# Predictions of a model fitted to DFT for known or invented materials (not first-principles results)

Within ML-r²SCAN, Mn in Ag at 900 K is found to have a free energy of segregation to grain boundaries of -0.01 eV.

Within ML-r²SCAN, V in Ru at 500 K is found to have a free energy of segregation to grain boundaries of -0.18 eV.

Within ML-r²SCAN, silver containing dissolved tin at 650 kelvin is found to have a free energy of segregation to grain boundaries of -0.14 eV.

Within ML-r²SCAN, gold containing dissolved tantalum at 800 kelvin is found to have a free energy of segregation to grain boundaries of -0.15 eV.

Within ML-r²SCAN, platinum containing dissolved cobalt at 650 kelvin is found to have a free energy of segregation to grain boundaries of 0.05 eV.

Cd in Co at 600 K was studied in ML-r²SCAN, where its free energy of segregation to grain boundaries equals -0.67 eV.

Within ML-r²SCAN, rhodium containing dissolved boron at 500 kelvin is found to have a free energy of segregation to grain boundaries of -1.21 eV.

silver containing dissolved strontium at 450 kelvin was studied in ML-r²SCAN, where its free energy of segregation to grain boundaries equals -0.97 eV.

Within ML-r²SCAN, Mo in Ti at 600 K is found to have a free energy of segregation to grain boundaries of -0.41 eV.

aluminum containing dissolved cadmium at 800 kelvin was studied in ML-r²SCAN, where its free energy of segregation to grain boundaries equals -0.37 eV.

Within ML-r²SCAN, I in Mo at 750 K is found to have a free energy of segregation to grain boundaries of -1.71 eV.

Within ML-r²SCAN, iridium containing dissolved boron at 900 kelvin is found to have a free energy of segregation to grain boundaries of -1.59 eV.